Wherever a method is named below, the value is a machine-learned estimate of what it would give, not a calculation or measurement. Some random noise has been added.

Method: surrogate HSE06; property: neutral complex binding energy; structure: the W interstitial and Te substituting for Sb in adjacent positions in the GaSb lattice; value: 0.4 eV.
Result for substitutional N on the Ge site at the interface between Pt3Si and Ge(001) (remark: an idealized interface), surrogate r2SCAN level, minimum segregation energy (interface minus semiconductor interior, at the most favourable site): -1.26 eV.
Within the surrogate r2SCAN approximation, the relaxed separation work for Ni(111) on monoclinic tungsten trioxide-type WO3(010) with F at a dose of 2.7e14 cm^-2 where the two meet (remark: not checked against measurements) takes the value about 0.8 J/m².
The value we adopt for the surrogate HSE06 neutral binding energy (referenced to the two isolated neutral defects, positive if pairing is favoured) of the nearest-neighbour configuration of the Sr_Sn substitutional defect and Mn occupying one Sn site in SnO is 0.4 eV.
The best-site segregation energy (interface minus semiconductor interior) that surrogate r2SCAN assigns to substitutional S at the junction of CoSi and Si(110) (remark: an idealized interface) is -2.8 eV.
For reference, the surrogate HSE06 pairwise binding energy for Bi on the O sublattice adjacent to the Zr_i defect in α-quartz SiO2 (remark: all defects neutral) is 3.9 eV.
